Surrogate-model predictions for materials that may not exist (not first-principles results).

Task: estimate the ML-DFT-r2SCAN result for Ca2AuSn3Ge4 (#115).
Answer: compression modulus 56 GPa